{"compound": "AlAgP2Se6", "space_group": "C2, no. 5", "system": "(10-2) slab, from the bulk band edges", "method": "ML-HSE06", "ionization potential (IP) [eV]": 5.95}
{"compound": "CeTl3F7", "space_group": "P4122, no. 91", "method": "ML-HSE06", "ion-clamped dielectric constant": 3.18}
{"compound": "hexagonal Mg (10-10) deposited on α-Pt2Si (101)", "method": "ML-r2SCAN+rVV10", "remark": "this method failed a lab check", "ideal work of separation [J m-2]": 2.64}
{"compound": "β-Ga2O3 (100)/Mo5Si3 interface", "method": "ML-r2SCAN with HSE06 band edges", "remark": "this method failed a lab check", "electron injection barrier [eV]": 0.37}
{"compound": "Li2LuWO8P", "space_group": "Ibca, no. 73", "method": "ML-r²SCAN", "conduction-band effective mass [mₑ]": 4.5}
{"compound": "Y4RbGe5", "space_group": "Cmcm, no. 63", "system": "(130) slab", "method": "ML-r²SCAN", "work function φ [eV]": 3.09}
{"compound": "Cr4CaNaS8", "space_group": "F-43m, no. 216", "method": "ML-r²SCAN", "ρ(300 K) [uOhm cm]": 166}
{"compound": "rutile IrO2 (110) deposited on cubic RuSi (110)", "method": "ML-r2SCAN+rVV10", "remark": "this method failed a lab check", "ideal work of separation [J m-2]": 3.10}
{"compound": "amorphous Hf0.5Y0.5O1.5N0.17 on 4H-SiC", "method": "ML-r2SCAN with hybrid band edges", "remark": "a learned potential made the glass; this method failed a lab check", "electron barrier height [eV]": 0.36}
{"compound": "Ir (110)/ML GaS junction", "method": "ML-r2SCAN+rVV10", "unrelaxed separation energy per unit area [J m-2]": 1.43}
{"compound": "interface of Si with SiGe (Ge fraction 0.1875) on Si0.3125Ge0.6875(001)", "method": "ML-HSE06 + SOC", "remark": "this method failed a lab check", "barrier height for electrons going from Si to Si0.8125Ge0.1875 [eV]": 0.15}
{"compound": "F-43m ScNiBi(110) on C2/m CuNbO3(110)", "method": "ML-r2SCAN+rVV10 with HSE06 band edges", "barrier height for holes going from ScNiBi to CuNbO3 [eV]": 1.85}
{"compound": "ordered Hg0.5Zn0.5S", "space_group": "I-42d, no. 122", "method": "ML-r2SCAN and r2SCAN+rVV10", "total (electronic + ionic) dielectric constant": 13.8}
{"compound": "MgCa2AsN", "space_group": "P21/m, no. 11", "system": "(012) slab", "method": "ML-r2SCAN+rVV10", "ionization potential (IP) [eV]": 3.42}
{"compound": "RbH2I3O9", "space_group": "P1, no. 1", "method": "ML-r²SCAN", "conduction-band effective mass [mₑ]": 1.95}
{"compound": "amorphous As15Te73Se12", "method": "ML-r2SCAN+D3", "remark": "a learned potential made the glass", "formation energy E_f [eV/atom]": 0.11}